Surrogate-model predictions

- K₂PtS₂(011) with a ZrPtGe(001) overlayer: surrogate r2SCAN+rVV10 (remark: this method failed a lab check: work of separation) work of separation 0.83 J/m²
- I-42d CuGaSe2(110) on R-3 TiNb3O6(10-11): surrogate r2SCAN+rVV10 work of separation 0.96 J/m²
- Sr(001) on a LiGaO₂(100) (β-NaFeO2 structure) substrate: surrogate r2SCAN+rVV10 (remark: this method failed a lab check: a work of adhesion's change between two substrates) work of separation 2.23 J/m²
- HfTe₂(0001) with a MnIr(110) overlayer: surrogate r2SCAN+rVV10 work of separation 1.35 J/m²
- PtP₂(100) with a BaO(100) overlayer: surrogate r2SCAN+rVV10 work of separation 1.28 J/m²
- MgI₂(011̄1) with an AgScO₂(011̄2) overlayer: surrogate r2SCAN+rVV10 work of separation 0.5 J/m²
- GeSe(100) with an IrGe(001) overlayer: surrogate r2SCAN+rVV10 (remark: this method failed a lab check: work of separation) work of separation 0.99 J/m²
- Sr₂Ge(010) with a WSi₂(101) overlayer: surrogate r2SCAN+rVV10 (remark: this method failed a lab check: work of separation) work of separation 2.02 J/m²